## Hf2CsN3 in P-3m1
ML-r²SCAN results
predicted band gap: 1.61 eV

## MgRb2P4O12 in P21/c
ML-HSE06 results
predicted band gap: 7.30 eV

## RhSi on β-Ga2O3(010)
ML-r²SCAN results
interface energy: 1.44 J/m²

## MoSe2 monolayer with an a-Zr0.8Ge0.2O2 overlayer
ML-r2SCAN with hybrid band edges results
remark: a learned potential made the glass; this method failed a lab check
electron barrier: 1.37 eV

## ScLaB4 in P6/mmm
ML-r²SCAN results
shear modulus: 146 GPa

## non-crystalline Si0.51S0.35As0.14
an ML model of a learned potential results
density: 2.61 g/cm³

## Cu(110)/ZrSe2 monolayer
ML-r2SCAN+rVV10 with HSE06 band edges results
remark: this method failed a lab check
electron barrier: 0.24 eV

## InNi4S4 in P-43m
ML-r²SCAN results
predicted band gap: 0.00 eV

## VRhIrZn in F-43m
ML-r²SCAN results
phonon-limited resistivity at 300 K: 64 μΩ cm

## Rh4GaLiS8 in F-43m
ML-HSE06 results
predicted band gap: 1.78 eV

## InO in Pnnm, (1 0 0)-oriented surface
ML-r²SCAN results
ionization energy: 5.97 eV

## α-Ti3AlC2(0001) contact to tetragonal KGa3(110)
ML-r2SCAN+rVV10 with HSE06 band edges results
remark: this method failed a lab check
electron barrier: 0.39 eV

## Ga6BeSb4Se4 in C2/c, (0 0 1)-oriented surface
ML-r2SCAN+rVV10 results
ionization energy: 5.27 eV

## AgBa in Cmcm, V_Ag× defect, Ag-rich
ML-r²SCAN results
formation energy: 0.65 eV

## Hf7Ba3K4O21 in R-3m
ML-r2SCAN+rVV10 results
bulk modulus: 153 GPa

## Ba7BiRu16O48 in P31m
ML-HSE06 results
predicted band gap: 1.62 eV